Estimated by a model fitted to DFT

estimated HSE06 gives carbon replacing a hafnium atom next to indium at a hafnium site in HfO2 (Pca21) (remark: shallow levels aren't counted) a -3/-5 level relative to the VBM of 5.18 eV. ML-predicted HSE06 predicts that a single C atom replacing N paired with interstitial O at nearest-neighbour distance in wurtzite AlN (remark: shallow levels aren't counted) has a 0/-1 ionization level above the VBM of 2.06 eV. surrogate HSE06 gives a nearest-neighbor pair of interstitial Cu and an Y_La substitution in hexagonal La2O3 (remark: shallow levels aren't counted) an energy of the +3/+2 transition above the valence band top of 0.54 eV. ML-HSE06 predicts that Ba on Si's site next to Mg on Si's site in β-Si3N4 (remark: shallow levels aren't counted) has a ε(-1/-2) referenced to the valence band edge of 1.82 eV.